Estimated by a model fitted to DFT

{"formula": "cubic scandium trialuminide (100) on top of tetragonal CoPt(100)", "xc": "surrogate r2SCAN+rVV10", "work of separation [J m-2]": 4.4}
{"formula": "hexagonal SrAg₅(112̄1) on top of cubic LaPt₂(111)", "xc": "surrogate r2SCAN+rVV10", "work of separation [J m-2]": 2}
{"formula": "hexagonal beryllium oxide (0001)A on top of corundum-type Mg₄Nb₂O₉(0001)", "xc": "surrogate r2SCAN+rVV10", "work of separation [J m-2]": 2.9}
{"formula": "tetragonal ditungsten boride (001) on top of tetragonal zinc tin phosphide (100)", "xc": "surrogate r2SCAN+rVV10", "remark": "this method failed a lab check: work of separation", "work of separation [J m-2]": 3.4}
{"formula": "tetragonal zinc germanium arsenide (101) on top of orthorhombic barium zinc fluoride (010)", "xc": "surrogate r2SCAN+rVV10", "work of separation [J m-2]": 0.4}
{"formula": "CuAu(101) on SrF2(111) (fluorite structure)", "xc": "surrogate r2SCAN+rVV10", "remark": "this method failed a lab check: a work of adhesion's change between two substrates", "work of separation [J m-2]": 0.5}
{"formula": "tetragonal hafnium dihydride (112) on top of cubic hafnium nitride (100)", "xc": "surrogate r2SCAN+rVV10", "work of separation [J m-2]": 2.7}
{"formula": "P42/mnm SnO2(110) on Immm Na2PtO2(001)", "xc": "surrogate r2SCAN+rVV10", "work of separation [J m-2]": 1.1}